Surrogate-model predictions

ML-HSE06 gives Mg on Zr's site next to interstitial Co in monoclinic ZrO2 (remark: shallow levels aren't counted) an energy of the +1/0 transition above the valence band top of 1.83 eV.
ML-estimated HSE06 predicts that one Nb atom in place of a host Hf atom immediately neighbouring the In-on-Hf substitution in monoclinic HfO2 (remark: shallow levels aren't counted) has a transition level above valence band (0/-1) of 4.02 eV.
ML-HSE06 gives lithium on the tungsten site paired with a tungsten vacancy in 2H-WSe2 (P63/mmc) (remark: shallow levels aren't counted) a -1/-2 charge-state transition energy above the VBM of 0.88 eV.
ML-estimated HSE06 gives a vacancy on the O sublattice adjacent to one S atom in place of a host O atom in α-Al2O3 (remark: shallow levels aren't counted) a +2/+1 level, VBM-referenced of 3.88 eV.